ML-r²SCAN predicts that glassy Y0.75Ti0.16La0.09O1.58 (remark: a learned potential made the glass) has a static dielectric constant of 20.2. ML-r²SCAN gives glassy Te0.66Ca0.34O1.66 (remark: a learned potential made the glass) a static dielectric constant of 15.7.